Values estimated by a neural network for possibly hypothetical materials

ML-HSE06 + spin-orbit coupling run on Al0.6875Ga0.3125As/Si0.90625Sn0.09375 on Si(001) (remark: this method failed a lab check) finished: electron barrier from the first layer into the second = -0.31 eV
ML-HSE06 + spin-orbit coupling run on GaSb/MgSe1−xTex (x = 0.5) heterostructure (substrate: GaAs(001)) (remark: this method failed a lab check) finished: electron barrier from the first layer into the second = 0.05 eV
ML-HSE06 + spin-orbit coupling run on AlAs/InxAl1−xP (x = 0.8125) heterostructure (substrate: GaAs(001)) (remark: this method failed a lab check) finished: electron barrier from the first layer into the second = -0.03 eV
ML-HSE06 + spin-orbit coupling run on GaAs1−xSbx (x = 0.125)/InxAl1−xAs (x = 0.125) heterostructure (substrate: GaAs(001)) (remark: this method failed a lab check) finished: electron barrier from the first layer into the second = 0.17 eV
ML-HSE06 + spin-orbit coupling run on GaAs/AlxGa1−xAs (x = 0.75) heterostructure (substrate: AlAs0.25Sb0.75(001)) (remark: this method failed a lab check) finished: electron barrier from the first layer into the second = 0.56 eV
ML-HSE06 + spin-orbit coupling run on GaAs0.9375Sb0.0625/In0.75Al0.25P on GaAs(001) (remark: this method failed a lab check) finished: electron barrier from the first layer into the second = 0.26 eV
ML-HSE06 + spin-orbit coupling run on AlSb/InxGa1−xSb (x = 0.25) heterostructure (substrate: GaSb(001)) (remark: this method failed a lab check) finished: electron barrier from the first layer into the second = -0.55 eV
ML-HSE06 + spin-orbit coupling run on AlxGa1−xP (x = 0.25)/Al0.625Ga0.375As0.6875P0.3125 heterostructure (substrate: GaP(001)) (remark: this method failed a lab check) finished: electron barrier from the first layer into the second = -0.22 eV
ML-HSE06 + spin-orbit coupling run on Zn0.6875Mg0.3125Se0.8125Te0.1875/Hg0.375Zn0.0625Mg0.5625Se heterostructure (substrate: GaSb(001)) (remark: this method failed a lab check) finished: electron barrier from the first layer into the second = -0.65 eV
ML-HSE06 + spin-orbit coupling run on AlP/Al0.5Ga0.5As on Si0.59375Ge0.40625(110) (remark: this method failed a lab check) finished: electron barrier from the first layer into the second = 0.41 eV
ML-HSE06 + spin-orbit coupling run on In0.4375Ga0.5625As/Al0.25Ga0.75As0.8125Sb0.1875 on In0.625Al0.375As(001) (remark: this method failed a lab check) finished: electron barrier from the first layer into the second = 0.44 eV
ML-HSE06 + spin-orbit coupling run on In0.25Al0.75As0.4375P0.5625/Ge heterostructure (substrate: GaAs(110)) (remark: this method failed a lab check) finished: electron barrier from the first layer into the second = -0.04 eV
ML-HSE06 + spin-orbit coupling run on In0.3125Ga0.6875As/In0.1875Al0.3125Ga0.5As on In0.5625Al0.4375As(001) (remark: this method failed a lab check) finished: electron barrier from the first layer into the second = 0.41 eV
ML-HSE06 + spin-orbit coupling run on Hg0.1875Zn0.75Cd0.0625Te/GaAs1−xSbx (x = 0.5) heterostructure (substrate: GaSb(110)) (remark: this method failed a lab check) finished: electron barrier from the first layer into the second = -0.86 eV
ML-HSE06 + spin-orbit coupling run on AlAs1−xPx (x = 0.5625)/Si1−xGex (x = 0.5) heterostructure (substrate: Si0.75Ge0.25(110)) (remark: this method failed a lab check) finished: electron barrier from the first layer into the second = 0.17 eV
ML-HSE06 + spin-orbit coupling run on InP1−xSbx (x = 0.125)/In0.0625Al0.75Ga0.1875As heterostructure (substrate: AlAs0.375P0.625(001)) (remark: this method failed a lab check) finished: electron barrier from the first layer into the second = 0.40 eV